These calculated values have been blurred a little, so none is exact.

The short answer is that the approximate HSE06 with spin–orbit coupling band offset CBM(GaSb) − CBM(In0.125Al0.5625Ga0.3125Sb) for In0.125Al0.5625Ga0.3125Sb/GaSb grown on GaSb(001) is about -0.36 eV.
Going by approximate dielectric-dependent hybrid with spin–orbit coupling, the band offset CBM(PbHfO3) − CBM(SrZr0.5Hf0.5O3) for SrHf0.5Zr0.5O3/PbHfO3 grown on SrZr0.5Hf0.5O3(001) (remark: this method failed a lab check: barrier for electrons) should be about -1.2 eV.
Question: For β-Ga1.5Al0.5O3/β-Ga1.25Al0.75O3 grown on β-Al0.75Ga1.25O3(001), what is the band offset CBM(β-Al0.75Ga1.25O3) − CBM(β-Al0.5Ga1.5O3) in approximate dielectric-dependent hybrid with spin–orbit coupling? Answer: 0.11 eV.
The approximate dielectric-dependent hybrid with spin–orbit coupling band offset CBM(β-Al0.75In0.25GaO3) − CBM(β-Al0.5In0.5GaO3) for β-In0.5Al0.5GaO3/β-In0.25Al0.75GaO3 grown on β-Al0.75In0.25GaO3(001) is about 0.4 eV.
Modelling ZnTe0.9375S0.0625/MgTe0.4375S0.5625 grown on ZnTe(001) with approximate HSE06 with spin–orbit coupling, one finds that the band offset CBM(MgS0.5625Te0.4375) − CBM(ZnS0.0625Te0.9375) is about 0.18 eV.
The approximate HSE06 with spin–orbit coupling band offset CBM(GaAs0.5625P0.4375) − CBM(MgS0.5625Se0.4375) for MgSe0.4375S0.5625/GaP0.4375As0.5625 grown on Ge(110) (remark: this method failed a lab check: barrier for electrons) is about -0.52 eV.
According to approximate HSE06 with spin–orbit coupling, the band offset CBM(In0.375Al0.625P) − CBM(GaP) for GaP/Al0.625In0.375P grown on GaP(001) equals -0.6 eV.
